Machine-learning estimates, not calculations

When Pbcn V2C(010)/I4/mcm Co2B(101) is calculated with ML-predicted r2SCAN+rVV10, the interfacial work of separation is 4.97 J m⁻².
When P4/mmm CoPt(001)/Cmc21 Ca3Ti2O7(100) is calculated with ML-predicted r2SCAN+rVV10 (remark: this method failed a lab check: work of separation), the interfacial work of separation is 1.09 J m⁻².
We ran ML-predicted r2SCAN+rVV10 on Fd-3m YRh2(111)/P63/mmc Ti3SiC2(0001) and found that its interfacial work of separation is 4.57 J m⁻².
When R-3m NaInS2(10-14)/F-43m ZnSe(110) is calculated with ML-predicted r2SCAN+rVV10, the interfacial work of separation is 0.49 J m⁻².
We ran ML-predicted r2SCAN+rVV10 on I41/amd MoB(001)/Immm Na2PtO2(010) (remark: this method failed a lab check: work of separation) and found that its interfacial work of separation is 1.53 J m⁻².
When P63/mcm Zr5Al3C(0001)/R-3m KHoS2(0001) is calculated with ML-predicted r2SCAN+rVV10 (remark: this method failed a lab check: work of separation), the interfacial work of separation is 1.17 J m⁻².
We ran ML-predicted r2SCAN+rVV10 on P42/nmc Nb4O5(100)/P6422 TaSi2(10-10) and found that its interfacial work of separation is 4.36 J m⁻².
We ran ML-predicted r2SCAN+rVV10 on I4/mmm Pt2Si(101) on P42/mnm RuO2(100) and found that its interfacial work of separation is 1.46 J m⁻².
We ran ML-predicted r2SCAN+rVV10 on R32 Ni3Se2(10-11) on Pnma PdSi(101) and found that its interfacial work of separation is 1.55 J m⁻².
We ran ML-predicted r2SCAN+rVV10 on Pm-3m AuZn(100)/Pbca ZnSb(100) (remark: this method failed a lab check: work of separation) and found that its interfacial work of separation is 1.17 J m⁻².
We ran ML-predicted r2SCAN+rVV10 on I41/amd Mo2N(001)/Fd-3m ScNi2(100) and found that its interfacial work of separation is 3.32 J m⁻².
We ran ML-predicted r2SCAN+rVV10 on the Be(0001)/VN(110) (rock salt type) interface (remark: this method has passed no lab check, and failed one on pairs that react) and found that its interfacial work of separation is 3.07 J m⁻².
When P4132 Ta3Al2C(110)/P4/nmm Ta2Se(001) is calculated with ML-predicted r2SCAN+rVV10, the interfacial work of separation is 1.18 J m⁻².
When P-6m2 MoC(10-11)/Fm-3m Ca(111) is calculated with ML-predicted r2SCAN+rVV10, the interfacial work of separation is 2.25 J m⁻².
When Fm-3m HfN(100) on P-3m1 Zr5Te6(11-20) is calculated with ML-predicted r2SCAN+rVV10, the interfacial work of separation is 1.74 J m⁻².
When P63/mmc NbSe2(0001)/P63/mmc Co(10-10) is calculated with ML-predicted r2SCAN+rVV10, the interfacial work of separation is 1.46 J m⁻².
When Pm-3m Sr3SnO(110)/P63/mmc Nb2AlC(0001) is calculated with ML-predicted r2SCAN+rVV10, the interfacial work of separation is 1.44 J m⁻².
We ran ML-predicted r2SCAN+rVV10 on Imma Zn2SnO4(010) [spinel (110)]/Fm-3m SnF3(110) and found that its interfacial work of separation is 1.68 J m⁻².
We ran ML-predicted r2SCAN+rVV10 on Fddd TiGe2(111)/I4/mmm Na2HgO2(001) (remark: this method failed a lab check: work of separation) and found that its interfacial work of separation is 0.41 J m⁻².
We ran ML-predicted r2SCAN+rVV10 on Fd-3m LaNi2(100) on P21/c TaON(100) (remark: this method failed a lab check: work of separation) and found that its interfacial work of separation is 2.01 J m⁻².
We ran ML-predicted r2SCAN+rVV10 on Pm-3m VIr3(110)/Fm-3m Co2MnSi(111) and found that its interfacial work of separation is 4.94 J m⁻².
When P-31m SrSb2O6(11-20)/R-3 La4Ti3O12(0001) is calculated with ML-predicted r2SCAN+rVV10, the interfacial work of separation is 1.38 J m⁻².
We ran ML-predicted r2SCAN+rVV10 on R-3c GaF3(01-12)/R-3 CaMgC2O6(10-14) and found that its interfacial work of separation is 0.69 J m⁻².
We ran ML-predicted r2SCAN+rVV10 on P-3m1 Ag2F(01-11)/P-3m1 CaZn2P2(10-11) (remark: this method failed a lab check: work of separation) and found that its interfacial work of separation is 1.11 J m⁻².